{"compound": "BaSi2Zr2", "space_group": "P2_1/m", "method": "ML-DFT (r2SCAN)", "absorption cross section per particle volume (C_abs/V) for a small sphere immersed in water, 700 to 1350 nm [μm²/μm³]": 5.92}
{"compound": "Ag2Br7Fr2Rb", "space_group": "I4/mmm", "method": "ML-r²SCAN+rVV10", "absorption cross section per particle volume (C_abs/V) for a small sphere immersed in water, 700 to 1350 nm [μm²/μm³]": 28.1}
{"compound": "ordered SrAl0.5Ga1.5", "space_group": "Cm", "method": "ML-DFT (r2SCAN)", "absorption cross section per particle volume (C_abs/V) for a small sphere immersed in water, 700 to 1350 nm [μm²/μm³]": 3.69}
{"compound": "Ba2YbZn6", "space_group": "Fm-3m", "method": "ML-DFT (r2SCAN)", "absorption cross section per particle volume (C_abs/V) for a small sphere immersed in water, 700 to 1350 nm [μm²/μm³]": 4.81}
{"compound": "Pt2SeSn8", "space_group": "Immm", "method": "ML-DFT (r2SCAN)", "absorption cross section per particle volume (C_abs/V) for a small sphere immersed in water, 700 to 1350 nm [μm²/μm³]": 3.32}
{"compound": "CuGaRuZr", "space_group": "R-3m", "method": "ML-DFT (r2SCAN)", "absorption cross section per particle volume (C_abs/V) for a small sphere immersed in water, 700 to 1350 nm [μm²/μm³]": 5.32}
{"compound": "AgMg2Sc", "space_group": "F-43m", "method": "ML-DFT (r2SCAN)", "absorption cross section per particle volume (C_abs/V) for a small sphere immersed in water, 700 to 1350 nm [μm²/μm³]": 6.32}
{"compound": "Au4CaCuPd2", "space_group": "R-3m", "method": "ML-DFT (r2SCAN)", "absorption cross section per particle volume (C_abs/V) for a small sphere immersed in water, 700 to 1350 nm [μm²/μm³]": 4.89}